Typical ML-estimated elastic constant C11 of Cd2FeSi2P5: 124 GPa
If I recall correctly, H1.96F0.04 has an ML-estimated elastic constant C11 of 1.96 GPa.
GaCo2Ru    ML-estimated elastic constant C11    222 gigapascals